Ca2MgCd2Se5 (space group Pna21) / ML-TASK / predicted energy gap 3.39 eV
4H-SiC covered by amorphous Ho0.9Sc0.1O1.5 / ML-r²SCAN with hybrid band edges (remark: a learned potential made the glass; this method failed a lab check; 4f levels left out) / ΔE_c (Ho0.9Sc0.1O1.5 relative to 4H-SiC) -0.14 eV
monoclinic C7H8CuICl2O (space group C2/c, No. 15) / ML-r²SCAN+rVV10 / conduction-band effective mass 4.3 m_0
V3Sn on AlN(0001) / ML-r²SCAN with HSE06 band edges (remark: this method failed a lab check) / electron barrier height 2.17 eV
iron-cobalt-gallium-boron metallic glass (57 at.% Fe, 31 at.% Co, 7 at.% Ga and 5 at.% B) / ML-r²SCAN (remark: a learned potential made the glass) / energy of formation ΔE_f 0.05 eV atom⁻¹
Si4ON5H (space group Cm), H vacancy / ML-HSE (remark: further charges may be stable) / (+/0) charge transition level above the VBM 0.54 eV
cubic Y2MnCo22B8 (space group Fm-3m, No. 225), paired Co-on-Y and Y-on-Co antisites, charge: 0 / ML-r²SCAN / total energy change on exchanging the positions of two nearby atoms 1.58 eV
AlGaP (Al fraction 0.125)/ZnSe heterojunction on a (001) GaAs substrate / ML-HSE06 + SOC (remark: this method failed a lab check) / valence band offset E_v(Al0.125Ga0.875P) − E_v(ZnSe) 0.52 eV